Estimated by a model fitted to DFT

Task: estimate the estimated r²SCAN+rVV10 result for R-3m Ti5Al2C3(0001) on a P6_3/mmc Tm(0001) substrate.
Answer: work of separation (WoS) 3.19 J/m2

Q: What does estimated r²SCAN+rVV10 give for Cu(001) deposited on ZnTiO3(0001) (remark: this method failed a lab check: a work of adhesion's change between two substrates)?
A: The interfacial cleavage energy is 1.26 J/m2.

Task: estimate the estimated r²SCAN+rVV10 result for I4/mcm Zr2Si(101) on P-3m1 ZrS2(0001) (remark: this method failed a lab check: work of separation).
Answer: work of separation (WoS) 1.64 J/m2

Task: estimate the estimated r²SCAN+rVV10 result for R3m NiS(02-21) on a Pm-3m PrHg(110) substrate.
Answer: work of separation (WoS) 2.48 J/m2

Task: estimate the estimated r²SCAN+rVV10 result for P-6m2 LiPd(10-11) on a P6_3mc ZnO(10-10) substrate (remark: this method failed a lab check: work of separation).
Answer: work of separation (WoS) 1.79 J/m2

Q: What does estimated r²SCAN+rVV10 give for P6/mmm ThNi2(10-10) on a Cmcm TiSi2(021) substrate?
A: The work of separation (WoS) is 4.55 J/m2.

Task: estimate the estimated r²SCAN+rVV10 result for P63/mmc Dy(0001) on Fm-3m ZrB12(100).
Answer: work of separation (WoS) 4.25 J/m2

Q: What does estimated r²SCAN+rVV10 give for Fm-3m Au(110) on P4/nmm HfSiS(001)?
A: The work of separation (WoS) is 0.87 J/m2.

Q: What does estimated r²SCAN+rVV10 give for Cmcm TiSi2(001) on a Pmc2_1 AlInN2(010) [wurtzite (10-10)] substrate (remark: this method failed a lab check: work of separation)?
A: The work of separation (WoS) is 2.06 J/m2.

Task: estimate the estimated r²SCAN+rVV10 result for P4/nmm InBi(001) on a Pm-3m YB6(111) substrate.
Answer: work of separation (WoS) 0.62 J/m2

Task: estimate the estimated r²SCAN+rVV10 result for P4/mbm Nb3Si2(100) on a Fd-3m MgCu2(100) substrate.
Answer: work of separation (WoS) 3.68 J/m2

Q: What does estimated r²SCAN+rVV10 give for Pnma ZrPtGe(001) on a Pm-3m HfIr3(100) substrate?
A: The work of separation (WoS) is 4.86 J/m2.

Task: estimate the estimated r²SCAN+rVV10 result for Cmcm NbB(010) on a Pm-3m LaMg(100) substrate.
Answer: work of separation (WoS) 2.72 J/m2

Task: estimate the estimated r²SCAN+rVV10 result for F-43m BeTe(110) on a Fm-3m Rb2TeCl6(110) substrate.
Answer: work of separation (WoS) 0.28 J/m2

Task: estimate the estimated r²SCAN+rVV10 result for AgMg(110) on NaCl(110) (rock salt structure) (remark: this method failed a lab check: a work of adhesion's change between two substrates).
Answer: interfacial cleavage energy 0.49 J/m2

Q: What does estimated r²SCAN+rVV10 give for Fm-3m PbF2(110) on an Ia-3d Y3Al5O12(110) substrate?
A: The work of separation (WoS) is 1.77 J/m2.